* Si3Ge(112) [P-4m2] [diamond structure (110)] contacted by Ti2O3(0001) [R-3c]: ML-r2SCAN+rVV10 with HSE06 band edges (remark: this method failed a lab check) electron barrier 0.58 eV
* HfSiO4(101) [I41/amd] contacted by Li(110) [Im-3m]: ML-r2SCAN+rVV10 with HSE06 band edges (remark: this method failed a lab check) electron barrier 2.00 eV
* LaVO4(010) [P21/c] contacted by Pt6Si5(001) [P21/m]: ML-r2SCAN+rVV10 with HSE06 band edges (remark: this method failed a lab check) electron barrier 0.80 eV
* Sb2Te2Se(0001) [R-3m] contacted by TiB(001) [Pnma]: ML-r2SCAN+rVV10 with HSE06 band edges (remark: this method failed a lab check) electron barrier -0.24 eV
* La2Hf2O7(110) [Fd-3m] contacted by Ta2C(01-11) [P-3m1]: ML-r2SCAN+rVV10 with HSE06 band edges (remark: this method failed a lab check) electron barrier 1.96 eV
* AgAlO2(10-10) [P63/mmc] contacted by NiS(11-20) [R3m]: ML-r2SCAN+rVV10 with HSE06 band edges (remark: this method failed a lab check) electron barrier 1.30 eV
* P6/mmm ThIr5(10-10) on P-1 HfTiO4(101) [baddeleyite (-101)]: ML-r2SCAN+rVV10 with HSE06 band edges (remark: this method failed a lab check) electron barrier 0.75 eV
* CdTe(110) [F-43m] contacted by Ir4Si5(001) [P21/m]: ML-r2SCAN+rVV10 with HSE06 band edges (remark: this method failed a lab check) electron barrier 0.30 eV
* PtF4(100) [Fdd2] contacted by Cr2AlC(10-10) [P63/mmc]: ML-r2SCAN+rVV10 with HSE06 band edges (remark: this method failed a lab check) electron barrier 1.40 eV
* MgF2(100) [P42/mnm] contacted by W(111) [Im-3m]: ML-r2SCAN+rVV10 with HSE06 band edges (remark: this method failed a lab check) electron barrier 2.39 eV
* B(01-12) [R-3m] contacted by TaO2(100) [P42/mnm]: ML-r2SCAN+rVV10 with HSE06 band edges (remark: this method failed a lab check) electron barrier 1.51 eV
* PbZrO3(001) [Pbam] contacted by SrSn(010) [Cmcm]: ML-r2SCAN+rVV10 with HSE06 band edges (remark: this method failed a lab check) electron barrier -0.01 eV
* SnSe(010) [Cmcm] contacted by ErSb(100) [Fm-3m]: ML-r2SCAN+rVV10 with HSE06 band edges (remark: this method failed a lab check; 4f levels left out) electron barrier 0.16 eV
* Cu2GeSe3(010) [Cc] contacted by Ta2N(0001) [P-31m]: ML-r2SCAN+rVV10 with HSE06 band edges (remark: this method failed a lab check) electron barrier -0.15 eV
* GaP(110) [F-43m] contacted by NbN(100) [Fm-3m], fit 2: ML-r2SCAN+rVV10 with HSE06 band edges (remark: this method failed a lab check) electron barrier 1.43 eV
* La2O3(0001) [P-3m1] contacted by Fe4N(110) [Pm-3m]: ML-r2SCAN+rVV10 with HSE06 band edges (remark: this method failed a lab check) electron barrier 1.79 eV